Values estimated by a neural network for real and hypothetical materials (not first-principles results).

When IrNb2Hf2 (I4/mmm) is calculated with ML-r2SCAN, the plasma frequency ωp is 4.9 eV.

We ran ML-r2SCAN+rVV10 with HSE06 band edges on the gold(100)/strontium nitride iodide (0001) contact (remark: this method failed a lab check) and found that its electron Schottky barrier is 1.1 eV.

We ran an ML model of a dielectric-dependent hybrid + SOC on a lanthanum lutetium oxide/potassium niobate heterostructure, pseudomorphic on NdScO3(001) (remark: this method failed a lab check) and found that its valence band offset (LaLuO3 relative to KNbO3) is 0.3 eV.

We ran ML-r2SCAN+rVV10 with HSE06 band edges on calcium oxide (100)/barium bromide (100) and found that its valence band offset (CaO relative to BaBr2) is 2.6 eV.

When Na2Hg(HF2)F4 (Pnnm) is calculated with ML-r2SCAN, the hole mass is 21 m_0.

When CsCdTe2 (P21/c) is calculated with ML-r2SCAN+rVV10, the B0 is 17 GPa.

We ran ML-r2SCAN on glassy Y0.48Si0.41Al0.11O1.42N0.19 (remark: a learned potential made the glass) and found that its estimated Eg (with band tails) is 3.9 eV.

We ran ML-r2SCAN on ReMoON3H2 (Pm) and found that its shear modulus of elasticity is 75 GPa.